Approximate values: calculated results with some random noise added.

Property: (0/2-) thermodynamic transition level above the valence band edge; system: Ge on La's site next to Si on La's site in hexagonal La2O3 (P-3m1); approximate PBE0 value: 4.38 eV.
In approximate r2SCAN (VASP, relaxed, force limit: 0.01, spin orbit: False), the ΔΦ_Bn associated with the Sn-doped a-Mo0.33Si0.67/Si contact (sample 3, dopant on Si site 1 in plane 3, with 4 Si neighbors) is -0.06 eV.
In this work, the φ_Bp for AlN(000-1) contacted by LaPt2 (remark: this method failed its lab check) at the approximate r2SCAN with HSE06 band edges level is 1.5 eV.
Property: binding energy of the complex for neutral defects (energy cost of separating the pair); system: Si on In's site next to interstitial H in bixbyite In2O3 (Ia-3); approximate DFT-HSE06 value: about 0.7 eV.
With the approximate r2SCAN+rVV10 with HSE06 band edges functional, the valence band lineup (film measured from the substrate) for P21/c LaVO4(001)/R-3m Bi2Te3(0001) works out to -2.8 eV.
